Estimates for ideal, clean interfaces

ML-r2SCAN+rVV10 predicts that the Pt2Si (101)/Li (100) interface has a work per unit area to separate the interface into two free surfaces of 2.77 J/m2.

ML-r2SCAN+rVV10 gives P21/c Ba2Bi2O5(10-1) on P-3m1 SrZn2As2(0001) a work per unit area to separate the interface into two free surfaces of 0.76 J/m2.

ML-r2SCAN+rVV10 gives the Nb3Si2 (100)/Th (110) interface a work per unit area to separate the interface into two free surfaces of 3.18 J/m2.

ML-r2SCAN+rVV10 predicts that a CuZn (110)/ReB2 (11−20) stack (remark: this method has passed no lab check, and failed one on pairs that react) has a reversible work per unit area to separate the interface into two free surfaces of 3.69 J/m2.

ML-r2SCAN+rVV10 predicts that the Ag (111)/BeSe (111)A interface (remark: this method failed a lab check: work of separation) has a work per unit area to separate the interface into two free surfaces of 0.77 J/m2.

ML-r2SCAN+rVV10 gives the Ti3AlN (111)/PdHg (101) interface a work per unit area to separate the interface into two free surfaces of 3.43 J/m2.

ML-r2SCAN+rVV10 predicts that the V3S (110)/RhSi (100) interface has a work per unit area to separate the interface into two free surfaces of 2.91 J/m2.

ML-r2SCAN+rVV10 predicts that the TaTe4 (100)/Os (0001) interface has a work per unit area to separate the interface into two free surfaces of 1.61 J/m2.